Sc3Ni6Si5 (Immm), neutral Ni vacancy, Ni-rich / ML-r2SCAN / defect formation energy: 1.6 eV
MgPdAgGe (F-43m), neutral Mg vacancy, Mg-rich / ML-r2SCAN / defect formation energy: 0.7 eV
LaPd3In2 intermetallic (P6/mmm, hexagonal), neutral point defect V_Pd, in the palladium-rich limit / ML-r2SCAN / defect formation energy: 1.4 eV
calcium rhodium oxide CaRhO3 (Cmcm, orthorhombic), neutral point defect V_Ca, in the calcium-rich limit / ML-r2SCAN / defect formation energy: 7.8 eV